Surrogate-model predictions

ML-r2SCAN+rVV10 run on hexagonal Co(10-10) grown on TaN(10-10) (P-62m) finished: work of separation = 4.02 J/m²
ML-r2SCAN+rVV10 run on P-421m BaTe3(001) on Cmc21 Bi2GeO5(100) finished: work of separation = 0.6 J/m²
ML-r2SCAN+rVV10 run on Pm-3m TiRe(100) on R-3m B(01-12) (remark: this method failed a lab check: work of separation) finished: work of separation = 5.43 J/m²
ML-r2SCAN+rVV10 run on rhombohedral MoB2(10-14) grown on monoclinic LuNbO4(110) (remark: this method failed a lab check: work of separation) finished: work of separation = 1.02 J/m²
ML-r2SCAN+rVV10 run on cubic Pt(111) grown on orthorhombic BiVO4(010) (remark: this method failed a lab check: work of separation) finished: work of separation = 0.95 J/m²
ML-r2SCAN+rVV10 run on trigonal Co2AlSi2(0001) grown on tetragonal Y2BiO2(101) finished: work of separation = 1.65 J/m²
ML-r2SCAN+rVV10 run on orthorhombic Cr3C2(001) grown on monoclinic Ca3WO6(10-1) (remark: this method failed a lab check: work of separation) finished: work of separation = 1.98 J/m²
ML-r2SCAN+rVV10 run on cubic KZnF3(110) grown on orthorhombic Ca2SiO4(100) finished: work of separation = 0.62 J/m²
ML-r2SCAN+rVV10 run on tetragonal Mo5Si3(110) grown on rhombohedral KLaO2(10-14) (remark: this method failed a lab check: work of separation) finished: work of separation = 0.97 J/m²
ML-r2SCAN+rVV10 run on cubic Be2C(111) grown on cubic GaAs(111)A finished: work of separation = 0.59 J/m²
ML-r2SCAN+rVV10 run on tetragonal Nb3B2(110) grown on tetragonal BAsO4(100) (remark: this method failed a lab check: work of separation) finished: work of separation = 4.12 J/m²
ML-r2SCAN+rVV10 run on hexagonal Mg(0001) grown on tetragonal CaZnF4(101) (remark: this method failed a lab check: work of separation) finished: work of separation = 1.5 J/m²
ML-r2SCAN+rVV10 run on cubic PtSn2(111) grown on cubic HfC(100) finished: work of separation = 1.08 J/m²
ML-r2SCAN+rVV10 run on rhombohedral Zr3O(0001) grown on monoclinic NbTe2(20-1) finished: work of separation = 2.03 J/m²
ML-r2SCAN+rVV10 run on orthorhombic AlInN2(010) [wurtzite (10-10)] grown on monoclinic InTaO4(010) finished: work of separation = 2.31 J/m²
ML-r2SCAN+rVV10 run on TaN(10-10) (P-6m2) grown on orthorhombic CaBr2(010) (remark: this method failed a lab check: work of separation) finished: work of separation = 0.22 J/m²
ML-r2SCAN+rVV10 run on hexagonal NiSb(10-10) grown on cubic ScB12(110) finished: work of separation = 1.66 J/m²
ML-r2SCAN+rVV10 run on TiSi2(001) (Fddd) grown on tetragonal K2MgH4(001) (remark: this method failed a lab check: work of separation) finished: work of separation = 0.75 J/m²
ML-r2SCAN+rVV10 run on tetragonal MoSi2(001) grown on rhombohedral NaInSe2(11-20) (remark: this method failed a lab check: work of separation) finished: work of separation = 1.07 J/m²
ML-r2SCAN+rVV10 run on P-6m2 WN(10-10) on P6/mmm NbB2(10-11) finished: work of separation = 1.87 J/m²
ML-r2SCAN+rVV10 run on orthorhombic ScGe(111) grown on tetragonal BaAl2Te4(100) (remark: this method failed a lab check: work of separation) finished: work of separation = 0.54 J/m²
ML-r2SCAN+rVV10 run on cubic HfN(100) grown on tetragonal AgInS2(110) (remark: this method failed a lab check: work of separation) finished: work of separation = 1.58 J/m²
ML-r2SCAN+rVV10 run on orthorhombic V2C(110) grown on cubic ZrC(100) finished: work of separation = 3.38 J/m²
ML-r2SCAN+rVV10 run on Sn(100) bonded to Re-terminated ReB2(0001) (remark: this method has passed no lab check, and failed one on pairs that react) finished: work of separation = 3.11 J/m²